Properties predicted by machine learning for real and hypothetical materials (not calculations):

When migration of the Cl vacancy in EuOCl (space group No. 141) (path: the easiest) is calculated with ML-r2SCAN+rVV10 on a learned potential's paths, the migration barrier is 0.52 eV. We ran ML-r2SCAN with HSE06 band edges on Nb4N5 on c-BN(001) (remark: this method failed a lab check) and found that its electron barrier is 3.25 eV. We ran ML-HSE on the (001) surface plane of YCuO4 (space group No. 14) (from the bulk band edges) and found that its ionization energy is 7.34 eV. We ran ML-r2SCAN+rVV10 on monolayer ZrS3 on Ru(10-11) and found that its unrelaxed work of separation is 4.21 J/m². When the (101) surface plane of Ga5Co4 (space group No. 139) is calculated with ML-r²SCAN, the surface energy is 1.49 J/m². We ran ML-r²SCAN on the a-SiO2/molybdenum oxide/a-HfO2 heterostructure with an interlayer cation sheet density of 3.6×10¹⁴ cm⁻² (remark: a learned potential made the glass; this method failed a lab check; the HfO2 is largely crystalline) and found that its threshold shift is -0.245 V. When monolayer α-In2Se3 (octahedral In down) on a Ga(010) electrode is calculated with ML-r2SCAN+rVV10, the unrelaxed work of separation is 1.82 J/m². When the (10-12) surface of SrVGeC (space group P-3m1) is calculated with ML-r²SCAN, the work function is 2.77 eV. When Fe68Y17Co15 amorphous alloy is calculated with ML-r²SCAN (remark: a learned potential made the glass; the modulus is about 15% above a fully relaxed glass's), the Young's modulus is 99 GPa. When a-As23S77 is calculated with ML-r2SCAN+rVV10 (remark: a learned potential made the glass), the formation energy is 0.02 eV/atom. We ran ML-r²SCAN on RhCaI5 (space group No. 19) and found that its formation energy is -0.92 eV per atom. When diffusion of interstitial Ca in Ca2Co2Y (space group No. 15) (path: the easiest) is calculated with ML-r2SCAN on a learned potential's paths, the migration barrier is 0.20 eV.